ML-PBEsol+U predicts that Rb2FeF4 (space group I4/mmm) (remark: without LO-TO splitting) has a highest optical phonon frequency at Γ of 382 1/cm.

ML-r2SCAN+rVV10 with HSE06 band edges gives an As-on-Ca antisite defect (As_{Ca}) in Ca2MgAs2 (space group No. 26) (Δμ at the growth limit of lowest defect ΔHf) (remark: further charges may be stable) a defect formation energy at mid-gap of 1.99 eV.

ML-r2SCAN on a learned potential's paths predicts that Mg interstitial migration in LaMg7Ni5 (space group No. 44) (path: the easiest) has an E_mig of 0.24 eV.

ML-r2SCAN+rVV10 gives the (103) surface of Pt2SnH2 (space group I4/mmm) a work function φ of 4.71 eV.

ML-r2SCAN with HSE06 band edges gives a Mg atom occupying an In lattice site (Mg_{In}) in CuZn3InS5 (space group No. 1) (remark: further charges may be stable) an E(0/−1) - E_VBM of 0.17 eV.

ML-r2SCAN meta-GGA predicts that amorphous ZrO2 covered by crystalline MoZrN2, with 7 O/nm² at the interface (remark: a learned potential made the glass; this method failed a lab check) has a metal gate effective work function of 4.76 eV.

ML-r2SCAN meta-GGA predicts that Ag2MgSnS4 (space group No. 82) has an ε_inf of 5.91.

ML-r2SCAN with HSE06's shift gives non-crystalline Ta56As30S14 (at.%) (remark: a learned potential made the glass; this method failed a lab check) an estimated Tauc-plot optical bandgap of 2.58 eV.

ML-r2SCAN+rVV10 predicts that the (21-30) surface of Sc2InS (space group P63/mmc) has a surface energy γ of 1.23 J/m2.

ML-r2SCAN+rVV10 gives the (111) Cs2UO2(AsO3)4 surface (space group No. 14) an E_vac − E_VBM of 6.93 eV.

ML-RPBE gives the (100) Ba2Pt2Al surface (space group No. 43) a ΔE_ads(OH) at the RPBE level of -1.85 eV.

ML-r2SCAN with HSE06 band edges predicts that AlGaN2(0001) contacted by AuGa (remark: this method failed a lab check) has a ΦBn of 1.74 eV.

ML-RPBE gives the (151) Fe10Co7 surface (space group No. 12) a DFT-RPBE adsorption energy E_ads of H of -0.51 eV.

ML-r2SCAN+rVV10 predicts that non-crystalline Ga27Ge21Se52 (at.%) (remark: a learned potential made the glass) has a formation energy per atom of -0.38 eV per atom.

ML-r2SCAN+rVV10 predicts that InSnSiSb (space group No. 129) has a ΔEf of 0.11 eV per atom.

ML-r2SCAN meta-GGA predicts that ordered Rb0.8Li1.2MnTe3 (space group No. 107) has a bulk modulus of 20.5 GPa.

an ML model of a dielectric-dependent hybrid+SOC gives the KTaxSb1−xO3 (x = 0.25)–SrHfO3 heterointerface, pseudomorphic on LaScO3(001) (remark: this method failed a lab check) an electron barrier from the first layer into the second layer of 3.78 eV.

ML-r2SCAN meta-GGA predicts that CuMg2(AsO4)2 (space group P-1) has a mh* of 10.4 mₑ.

ML-r2SCAN+rVV10 gives non-crystalline Ba0.61La0.39O0.433N0.508 (remark: a learned potential made the glass) an elastic modulus (E) of 37.1 GPa.

ML-r2SCAN meta-GGA predicts that amorphous Ni82Sr18 oxide (remark: a learned potential made the glass) has an estimated band gap including tail states of 2.75 eV.

ML-r2SCAN+rVV10 gives AlAs(110) (F-43m) deposited on Ba2TiO4(001) (P2_1/c) (remark: this method failed a lab check) an interfacial work of separation of 1.03 J/m2.

ML-r2SCAN meta-GGA predicts that LaZrPd4Al2 (space group No. 187) has a plasma energy ħω_p of 4.32 eV.

ML-r2SCAN meta-GGA gives Hf2CoSb (space group No. 163) a bulk modulus of 127 GPa.

ML-r2SCAN+rVV10 gives the 1L-ZrNCl/Os(10-10) interface an ideal work of separation (unrelaxed) of 0.46 J/m2.